A fitted model's guesses for known or invented materials.

Calculations on NaInSn2Te6 [Cc] with ML-HSEsol yield an optical dielectric constant of 7.68. Calculations on Al2SbAsO8 [P2] with ML-r2SCAN yield an optical dielectric constant of 3.71. With ML-HSE06, we obtain for scandium borate [R32, no. 155] an optical dielectric constant of 3.35. Calculations on lanthanum niobate [P2/c, no. 13] with ML-HSE06 yield an optical dielectric constant of 4.29. With ML-HSE06, we obtain for Na4In4Ge7PdO24 [P42nm] an optical dielectric constant of 3.51. Calculations on NaMg$_2$GaTe$_4$ [I$\bar{4}$2m, no. 121] with ML-HSE06 yield an optical dielectric constant of 5.46. Calculations on KSeO$_3$F [P$\bar{3}$m1, no. 164] with ML-HSE06 yield an optical dielectric constant of 2.17. With ML-r2SCAN, we obtain for gadolinium zirconate [Amm2, no. 38] an ion-clamped dielectric constant (r²SCAN) of 4.52. With ML-HSE06, we obtain for Tl2Sn3I8 [C2/m] an optical dielectric constant of 5.67. Calculations on Sr$_2$ZrO$_2$S$_2$ [I4/mmm, no. 139] with ML-r2SCANh yield an optical dielectric constant of 4.77. Calculations on Ca$_2$LuBiO$_6$ [R$\bar{3}$, no. 148] with ML-r2SCAN yield an ion-clamped dielectric constant (r²SCAN) of 4.24. With ML-HSE06, we obtain for CaZn2O3 [Cmc21] an optical dielectric constant of 3.37. Calculations on Na2SnCBr6 [R3] with ML-r2SCAN yield an optical dielectric constant of 3.68. Calculations on AsGaTe$_2$ [I$\bar{4}$2d, no. 122] with ML-r2SCANh yield an optical dielectric constant of 11.3. Calculations on Li$_4$YSi$_2$B$_3$N$_8$ [P$\bar{3}$m1, no. 164] with ML-HSE06 yield an optical dielectric constant of 3.76. Calculations on Ag$_4$HgBeSi$_2$Se$_8$ [P$\bar{4}$, no. 81] with ML-r2SCAN yield an ion-clamped dielectric constant (r²SCAN) of 7.60.